# Properties predicted by machine learning (not simulated directly)

Calculations on ordered CaZr0.5Ti0.5P2 (P2/m) with ML-r²SCAN yield a reflectance (633 nm) of 42.5 %.